Machine-learning estimates, not calculations

The copper–vacancy pair moving on the scandium sublattice in bixbyite Sc₂O₃ (Ia3̄) (q=-4) was studied in ML-predicted DFT-r2SCAN, where its migration barrier equals 2.26 eV.
Scᵢ diffusion in zinc-blende ZnTe (F4̄3m) (q=+3) was studied in estimated DFT-r2SCAN, where its migration barrier equals 1.22 eV.
Within ML-estimated DFT-r2SCAN, Taᵢ diffusion in diamond-cubic Si (Fd3̄m) (q=+2) is found to have a migration barrier of 2.27 eV.
Pdᵢ diffusion in zinc-blende GaP (F4̄3m) (q=+2) was studied in surrogate DFT-r2SCAN, where its migration barrier equals 0.75 eV.
Within ML-estimated DFT-HSE06, Auᵢ diffusion in wurtzite BeO (P6₃mc) (q=+1) is found to have a migration barrier of 0.78 eV.
Cᵢ diffusion in rock-salt MgO (Fm3̄m) (q=+2) was studied in surrogate DFT-r2SCAN, where its migration barrier equals 2.08 eV.
Within ML-estimated DFT-HSE06, Iᵢ diffusion in zinc-blende InP (F4̄3m) (q=+1) is found to have a migration barrier of 1.12 eV.
The selenium–vacancy pair moving on the titanium sublattice in rock-salt TiC (Fm3̄m) was studied in surrogate DFT-r2SCAN, where its migration barrier equals 5.25 eV.
Within ML-DFT-r2SCAN, Moᵢ diffusion in zinc-blende ZnSe (F4̄3m) (q=+2) is found to have a migration barrier of 0.96 eV.
Within surrogate DFT-HSE06, P migration by the vacancy mechanism in TiO2 (P42/mnm) (rutile, on O's site, paired with a vacancy of O, charge -1) is found to have a migration barrier of 2.61 eV.
Coᵢ diffusion in β-Ga₂O₃ (C2/m) (q=+2) was studied in ML-estimated DFT-r2SCAN, where its migration barrier equals 0.28 eV.
Within ML-estimated DFT-HSE06, Coᵢ diffusion in 3C-SiC (F4̄3m) (q=+2) is found to have a migration barrier of 2.46 eV.
Within ML-predicted DFT-HSE06, Brᵢ diffusion in rhombohedral YOF (R3̄m) (q=-1) is found to have a migration barrier of 1.17 eV.
Mnᵢ diffusion in diamond-cubic Ge (Fd3̄m) (q=+1) was studied in ML-estimated DFT-HSE06, where its migration barrier equals 0.41 eV.
Cᵢ diffusion in α-quartz GeO₂ (P3₁21) (q=+4) was studied in surrogate DFT-HSE06, where its migration barrier equals 1.4 eV.
Mnᵢ diffusion in wurtzite GaN (P6₃mc) (q=+1) was studied in ML-estimated DFT-HSE06, where its migration barrier equals 1.2 eV.
Teᵢ diffusion in bixbyite Y₂O₃ (Ia3̄) (q=+4) was studied in surrogate DFT-HSE06, where its migration barrier equals 2.12 eV.
Within surrogate DFT-HSE06, Hf migration by the interstitial mechanism in Cu2O (Pn-3m) (cuprite, charge +4) is found to have a migration barrier of 1.19 eV.
The nitrogen–vacancy pair moving on the titanium sublattice in hcp Ti (P6₃/mmc) was studied in ML-predicted DFT-r2SCAN, where its migration barrier equals 1.51 eV.
Brᵢ diffusion in zircon-type HfSiO₄ (I4₁/amd) (q=+3) was studied in ML-predicted DFT-r2SCAN, where its migration barrier equals 1.31 eV.
Sᵢ diffusion in α-quartz SiO₂ (P3₂21) (q=+2) was studied in ML-estimated DFT-r2SCAN, where its migration barrier equals 0.91 eV.
Crᵢ diffusion in tetragonal SnO (P4/nmm) (q=0) was studied in ML-estimated DFT-r2SCAN, where its migration barrier equals 0.92 eV.
Within ML-predicted DFT-HSE06, Niᵢ diffusion in bixbyite In₂O₃ (Ia3̄) (q=+4) is found to have a migration barrier of 1.75 eV.
Within ML-estimated DFT-HSE06, B migration by the interstitial mechanism in ZrO2 (P21/c) (monoclinic, charge -1) is found to have a migration barrier of 1.64 eV.
Within estimated DFT-HSE06, Sᵢ diffusion in zinc-blende GaSb (F4̄3m) (q=-2) is found to have a migration barrier of 1.14 eV.
Ba migration by the interstitial mechanism in Al2O3 (C2/m) (θ-phase, charge +2) was studied in ML-estimated DFT-r2SCAN, where its migration barrier equals 1.29 eV.
Within estimated DFT-r2SCAN, Hf migration by the interstitial mechanism in Y3Al5O12 (Ia-3d) (garnet, charge 0) is found to have a migration barrier of 0.98 eV.
Within ML-estimated DFT-r2SCAN, Coᵢ diffusion in wurtzite AlN (P6₃mc) (q=+2) is found to have a migration barrier of 1.62 eV.
Zn migration by the interstitial mechanism in SrTiO3 (I4/mcm) (tetragonal, charge 0) was studied in ML-DFT-HSE06, where its migration barrier equals 1.12 eV.
The fluorine–vacancy pair moving on the tungsten sublattice in bcc W (Im3̄m) was studied in ML-DFT-r2SCAN, where its migration barrier equals 1.6 eV.
The arsenic–vacancy pair moving on the oxygen sublattice in rhombohedral TaLiO₃ (R3c) (q=-1) was studied in ML-estimated DFT-HSE06, where its migration barrier equals 3.7 eV.
Asᵢ diffusion in wurtzite ZnO (P6₃mc) (q=+1) was studied in ML-DFT-HSE06, where its migration barrier equals 1.08 eV.